These calculated values have been blurred a little, so none is exact.

Here the trap depth E_c − E_t (2+/+) for La on Al's site next to La on Al's site in α-Al2O3 (R-3c) is given by approximate DFT-HSE06 as about 7.94 eV.
If approximate DFT-HSE06 is used for a complex of calcium replacing gallium and aluminum replacing gallium in GaN (gallium mononitride), the resulting trap depth E_c − E_t (+/0) is 3.41 eV.
Within approximate DFT-HSE06, the trap depth E_c − E_t (2+/+) for a complex of oxygen replacing fluorine and oxygen replacing fluorine in alpha-calcium difluoride comes to about 7.6 eV.
For a complex of calcium replacing hafnium and carbon replacing oxygen in monoclinic hafnium dioxide (remark: the host may rearrange around C_O–Ca_Hf(+1)), approximate DFT-HSE06 gives the trap depth E_c − E_t (2+/+) as 3.0 eV.
Entry for a complex of titanium replacing silicon and gallium replacing silicon in 4H-carborundum: approximate DFT-HSE06 trap depth E_c − E_t (0/−) = about 2.80 eV.
Using approximate DFT-HSE06, we find that the trap depth E_c − E_t (−/2−) for a complex of interstitial iron and substitutional gold in Si (elemental silicon) (remark: at or just beyond a band edge in HSE06) is about -0.29 eV.
This section concerns B on Ga's site next to interstitial H in zinc-blende GaAs (F-43m), whose trap depth E_c − E_t (0/−) in approximate DFT-HSE06 is 0.97 eV.
The approximate DFT-HSE06 value of the trap depth E_c − E_t (0/2−) for F on O's site next to N on O's site in alpha-Al2O3 (R-3c) is 0.4 eV.
The approximate PBE0 functional places the trap depth E_c − E_t (2−/3−) for N vacancy in wurtzite AlN (P63mc) (remark: at or just beyond a band edge in HSE06) at about 0.0 eV.
Density functional theory with approximate DFT-HSE06 puts the trap depth E_c − E_t (2−/3−) for a complex of a silicon antisite on the hafnium site and aluminum replacing silicon in hafnon (hafnium(IV) silicate) (remark: Al_Si–Si_Hf can rearrange into a lower defect) at about 1.33 eV.
With approximate PBE0, the trap depth E_c − E_t (+/0) for a complex of an oxygen vacancy and aluminum replacing magnesium in MgO (magnesium monoxide) (remark: at or just beyond a band edge in HSE06) is about -0.13 eV.
We consider boron replacing carbon in 4H-carborundum (P6_3mc, hexagonal), for which the approximate DFT-HSE06 trap depth E_c − E_t (+/0) is 2.72 eV.
Our approximate DFT-HSE06 estimate of the trap depth E_c − E_t (+/0) for Sb on Si's site next to a vacancy of Ge in zinc-blende SiGe (F-43m, an ordered alloy) (remark: Sb_Si–v_Ge(+1) can rearrange into a lower defect; Sb_Si–v_Ge(0) can rearrange into a lower defect; Sb_Si–v_Ge can rearrange into a lower defect; at or just beyond a band edge in HSE06) is about 0.98 eV.
The approximate DFT-HSE06 result for the trap depth E_c − E_t (0/−) of B on Si's site next to C on Si's site in α-quartz SiO2 (P3221) is 5.34 eV.
For a complex of interstitial hydrogen and phosphorus replacing silicon in zircon-type hafnium(IV) silicate (remark: some electrons of P_Si–H_i(-4) may be the host's own; the host may rearrange around P_Si–H_i(-6); some electrons of P_Si–H_i(-6) may be the host's own; P_Si–H_i(-6) may not be converged), the trap depth E_c − E_t (4−/6−) at the approximate DFT-HSE06 level of theory is about -0.04 eV.
For a system consisting of Al on Si's site next to Au on Si's site in diamond cubic Si (Fd-3m), the approximate DFT-HSE06 trap depth E_c − E_t (0/−) is about 0.4 eV.
[approximate DFT-HSE06] The trap depth E_c − E_t (0/2−) for Hf on La's site next to Si on La's site in hexagonal La2O3 (P-3m1) (remark: the host may rearrange around Hf_La–Si_La(0); Hf_La–Si_La(-2) has rearranged away from the named sites; the host may rearrange around Hf_La–Si_La(-2)) is 0.13 eV.
